Surrogate-model predictions

## FeRh(100) deposited on CuAl(10-1)
estimated r2SCAN+rVV10 results
work of separation per unit area: 3.55 J/m2

## Ag2SeO4(011) deposited on AlAs(110)
estimated r2SCAN+rVV10 results
work of separation per unit area: 1.72 J/m2

## SrRuO3(100) deposited on Tc(0001)
estimated r2SCAN+rVV10 results
work of separation per unit area: 2.68 J/m2

## PtIn2(111) deposited on RbHoS2(0001)
estimated r2SCAN+rVV10 results
remark: this method failed a lab check: work of separation
work of separation per unit area: 0.33 J/m2

## MnTiO3(0001) deposited on Mg3Sb2(0001)
estimated r2SCAN+rVV10 results
work of separation per unit area: 1.44 J/m2

## NbC(100) deposited on Pt2Si(112)
estimated r2SCAN+rVV10 results
work of separation per unit area: 2.01 J/m2

## PbSe(110) deposited on BaZnOS(110)
estimated r2SCAN+rVV10 results
work of separation per unit area: 0.92 J/m2

## Y4C5(110) deposited on SrAgP(10-12)
estimated r2SCAN+rVV10 results
remark: this method failed a lab check: work of separation
work of separation per unit area: 1.34 J/m2

## Al(100) deposited on Ni2B(101)
estimated r2SCAN+rVV10 results
work of separation per unit area: 3.98 J/m2

## YbHg(110) deposited on Fe(110)
estimated r2SCAN+rVV10 results
work of separation per unit area: 2.6 J/m2

## Fm-3m Rh(100) on I-4 Zr3Te(100)
estimated r2SCAN+rVV10 results
work of separation per unit area: 4.26 J/m2

## Ta(100) deposited on CoPt(001)
estimated r2SCAN+rVV10 results
work of separation per unit area: 4.73 J/m2

## RuAl(110) in contact with bismite-type Bi2O3(−101)
estimated r2SCAN+rVV10 results
remark: this method failed a lab check: a work of adhesion's change between two substrates
interface separation energy: 1.51 J/m2

## ScTe(10-10) deposited on CaAgAs(10-10)
estimated r2SCAN+rVV10 results
remark: this method failed a lab check: work of separation
work of separation per unit area: 1.24 J/m2

## P-6m2 GaSe(0001) on I4/mmm Rb2CaH4(001)
estimated r2SCAN+rVV10 results
work of separation per unit area: 0.2 J/m2

## Rh(100) deposited on BaHI(001)
estimated r2SCAN+rVV10 results
remark: this method failed a lab check: work of separation
work of separation per unit area: 0.97 J/m2

## K(111) deposited on AuZn(111)
estimated r2SCAN+rVV10 results
work of separation per unit area: 1.4 J/m2

## Pnma Nb2C(100) on P63/m LaBr3(10-10)
estimated r2SCAN+rVV10 results
remark: this method failed a lab check: work of separation
work of separation per unit area: 0.92 J/m2

## Pt(111) deposited on ZnCN2(110)
estimated r2SCAN+rVV10 results
remark: this method failed a lab check: work of separation
work of separation per unit area: 0.98 J/m2

## RbHoSe2(10-11) deposited on CaMg2As2(10-11)
estimated r2SCAN+rVV10 results
work of separation per unit area: 0.58 J/m2

## P63/mmc Ti2AlC(0001) on Fm-3m Ca(110)
estimated r2SCAN+rVV10 results
work of separation per unit area: 1.84 J/m2

## Ti3InN(100) deposited on PtP2(100)
estimated r2SCAN+rVV10 results
remark: this method failed a lab check: work of separation
work of separation per unit area: 3.66 J/m2

## NdMg2(100) deposited on TiRe(110)
estimated r2SCAN+rVV10 results
work of separation per unit area: 2.91 J/m2

## Li(110) deposited on Sr3GeO(001)
estimated r2SCAN+rVV10 results
remark: this method failed a lab check: work of separation
work of separation per unit area: 0.68 J/m2